| formula | space group | system | theory | result |
|---|---|---|---|---|
| tetragonal TiMg₂O₄ | - | at 300 K | ML-DFT-r2SCAN | κ_lat without phonon-isotope scattering 13.2 W m⁻¹ K⁻¹ |
| MgLi₂SiO₄ | Pc, No. 7 | - | ML-DFT-r2SCAN | Tr(κL)/3 of the isotopically pure material at 300 K (BTE, r2SCAN functional) 15.8 W m⁻¹ K⁻¹ |
| Zn₂CdHg₂S₅ | I4̄m2, No. 119 | at 300 K | ML-DFT-r2SCAN | κ_lat without phonon-isotope scattering 1.27 W m⁻¹ K⁻¹ |
| ZnTeO4 | Imma | at 300 K | ML-r²SCAN+U | κ_lat without phonon-isotope scattering 6.5 W m⁻¹ K⁻¹ |